Read every value below as a machine-learned estimate of what the stated method would give, not as a calculation or measurement. Some random noise has been added.

For the binding energy (cost of moving the two defects far apart, all species neutral) of substitutional Sb on the Ge site paired with a single Cr atom replacing Si at nearest-neighbour distance in SiGe (F-43m), ML-HSE06 yields about 1.8 eV.
We consider a substitutional Hf atom as a nearest neighbour of interstitial C in germanium, for which the ML-HSE06 neutral-pair binding energy (positive when the pair is more stable than its separate neutral parts) is 1.93 eV.
For a complex of one vacancy and two Bi on adjoining lattice sites in silicon with the H_i defect attached, the ML-HSE06 capture energy (drop in energy on adding one neutral interstitial to the neutral cluster) is about 2.5 eV.
Applied to a single Mn interstitial immediately neighbouring the Li_i defect in SiGe, ordered as zinc blende (the real alloy is random), ML-HSE06 gives the binding energy (neutral pair relative to its separate neutral parts, positive if bound) as about 1.06 eV.
The ML-HSE06 number for the binding energy (separated minus paired, all defects neutral) of the nearest-neighbour configuration of a substitutional Ti atom and the F interstitial in Ge (Fd-3m) is about 2.0 eV.
ML-HSE06 association energy (energy released on pairing, with all species neutral) for substitutional In on the Si site and a substitutional Ag atom on neighbouring sites in Si: about 0.9 eV.
For reference, the ML-HSE06 neutral-state binding energy for the F-on-Ge substitution with one vanadium atom in an interstitial position as its nearest neighbour in SiGe (F-43m) is 2.3 eV.
